A fitted model's guesses for possibly hypothetical materials (not first-principles results):

the (011) SnTe$_{3}$ surface in Pmm2 was studied in ML-r2SCAN+rVV10, where its E$_{surf}$ equals 0.33 J m-2.
Fm-3m Ir2P(100) on Pnma PdGe(101) was studied in ML-r2SCAN+rVV10 (remark: this method failed a lab check), where its work of separation (WoS) equals 4.09 J m-2.
Within ML-r2SCAN, InBi$_{2}$GdO$_{6}$ in P2/m is found to have a hole effective mass of 2.18 m_e.
Within ML-HSE06, a fluorine substitutional on oxygen (F$_{O}$) in Sr$_{2}$OCN$_{2}$ in R$\bar{3}$m (remark: further charges may be stable) is found to have a (+1/0) thermodynamic transition level above the valence band edge of 4.38 eV.
AcMnN2 in Amm2 was studied in ML-r2SCAN, where its elastic shear modulus equals 70 GPa.
Within ML-r2SCAN+rVV10 with HSE06 band edges, a native lutetium interstitial (Lu$_{i}$) in Sc$_{3}$LuO$_{6}$ in Ia$\bar{3}$ (remark: further charges may be stable) is found to have a (0/-1) thermodynamic transition level above the valence band edge of 5.26 eV.
Ba$_{2}$SiS$_{4}$ (barium thiosilicate) in P2$_{1}$/m was studied in ML-r2SCAN+rVV10 (remark: without LO-TO splitting), where its maximum zone-center phonon frequency (no LO-TO splitting) equals 536 cm⁻¹.
SrTi3O4 in Cmcm was studied in ML-r2SCAN+U, where its plasma energy equals 1.75 eV.
the (001) Bi$_{2}$Y$_{2}$O$_{7}$ surface in P2$_{1}$ was studied in ML-r2SCAN, where its ionisation energy equals 5.49 eV.
PtSn$_{2}$/AlN (000$\bar{1}$) was studied in ML-r2SCAN, where its specific interface energy γ$_{i}$ equals 1.93 J m-2.
A selenium substitutional on antimony (Se$_{Sb}$) in BaSb$_{2}$B$_{2}$O$_{7}$ in R32 was studied in ML-HSE06 (remark: further charges may be stable), where its (0/-1) thermodynamic transition level above the valence band edge equals 2.87 eV.
AuPt deposited on a-ZrO$_{2}$ was studied in ML-r2SCAN (remark: a learned potential made the glass), where its work of separation W$_{sep}$ without relaxation equals 0.98 J m-2.
an a-Sc$_{0.6}$Ge$_{0.4}$O$_{1.3}$ gate dielectric on 4H-SiC was studied in ML-r2SCAN with hybrid band edges (remark: a learned potential made the glass; this method failed a lab check), where its conduction band offset (Sc$_{0.6}$Ge$_{0.4}$O$_{1.3}$ relative to 4H-SiC) equals 0.47 eV.
the (001) AgCuSr$_{2}$ surface in Amm2 was studied in ML-r2SCAN, where its workfunction equals 2.39 eV.
Within ML-HSE06, a native nitrogen interstitial (N$_{i}$) in Al$_{5}$N$_{6}$ in Imm2 (remark: further charges may be stable) is found to have a (+1/0) thermodynamic transition level above the valence band edge of 1.04 eV.
Within ML-r2SCAN, the gallium–boron anti-site defect pair in Ga$_{3}$Co$_{20}$B$_{6}$ in Fm$\bar{3}$m (charge: 0) is found to have a formation energy of a close antisite pair of 1.24 eV.
CrO (chromium(II) oxide) in Fm$\bar{3}$m was studied in ML-PBEsol, where its intrinsic resistivity at 300 K equals 25.1 uOhm cm.
Within ML-r2SCAN+rVV10, Ni$_{2}$Ac$_{2}$Cl in R$\bar{3}$m is found to have a predicted E$_{gap}$ of 0.00 eV.
Within ML-r2SCAN, a neutral oxygen vacancy defect (Vac$_{O}$) in Ge$_{4}$ZnTiTa$_{2}$O$_{12}$ in Pm (O-rich) is found to have a ΔE$_{f}$ of 4.59 eV.
PdBi$_{2}$/ZrS$_{3}$ monolayer was studied in ML-r2SCAN+rVV10 with HSE06 band edges (remark: this method failed a lab check), where its electron barrier height equals 0.06 eV.
Within ML-r2SCAN+rVV10, Ga(010) on CoSi(110) (FeSi structure) (remark: this method failed a lab check) is found to have an interfacial cleavage energy of 2.23 J m-2.
RuGa$_{6}$N$_{4}$ in I4/mmm was studied in ML-r2SCAN, where its elastic shear modulus equals 85 GPa.
the (011) PbTeS$_{3}$ surface in Pnma (from the bulk band edges) was studied in ML-HSE06, where its ionisation energy equals 5.72 eV.
the (20$\bar{1}$) Cu$_{9}$Ni$_{3}$La surface in C2/m was studied in ML-r2SCAN, where its workfunction equals 3.97 eV.
Within ML-HSE06 + SOC, the junction between In$_{0.25}$Al$_{0.3125}$Ga$_{0.4375}$N and In$_{x}$Ga$_{1-x}$N (x = 0.1875), strained to GaN (0001) (remark: this method failed a lab check) is found to have a band offset VBM(In$_{0.25}$Al$_{0.3125}$Ga$_{0.4375}$N) − VBM(In$_{0.1875}$Ga$_{0.8125}$N) of -0.16 eV.
Within ML-r2SCAN, Ga$_{4}$Ni$_{6}$Zr in P$\bar{6}$m2 is found to have a heat of formation of -0.42 eV per atom.
V$_{3}$Ce in Pm$\bar{3}$m was studied in ML-PBEsol + SOC, where its intrinsic resistivity at 300 K equals 79 uOhm cm.
A (100) slab of AgAlS$_{2}$ (silver aluminum sulfide) in Pna2$_{1}$ was studied in ML-r2SCAN, where its E$_{surf}$ equals 0.52 J m-2.
In0.1875Ga0.8125As/In0.375Al0.625As0.375Sb0.625 on CdSe0.875Te0.125(001) was studied in ML-HSE06 + SOC (remark: this method failed a lab check), where its band offset VBM(In$_{0.1875}$Ga$_{0.8125}$As) − VBM(In$_{0.375}$Al$_{0.625}$As$_{0.375}$Sb$_{0.625}$) equals 0.10 eV.
Within ML-r2SCAN, IrRh$_{5}$Mg$_{4}$ in C2 is found to have a plasma energy of 4.17 eV.
Zn$_{5}$Mg$_{5}$Se$_{6}$S$_{4}$ in P$\bar{1}$ (temperature: 300) was studied in ML-r2SCAN, where its isotopically pure average lattice thermal conductivity at 300 K (r2SCAN, BTE) equals 6.2 W m⁻¹ K⁻¹.
Ta$_{5}$B$_{6}$/α-Ga$_{2}$O$_{3}$ (0001) was studied in ML-r2SCAN with HSE06 band edges (remark: this method failed a lab check), where its electron barrier height equals 0.42 eV.